Learned estimates of DFT results for materials that may not exist.

ML-DFT (r2SCAN) run on Zn₃Li₂K₂S₅ (0 0 1) [I-4, #82] finished: ionization potential = 3.41 eV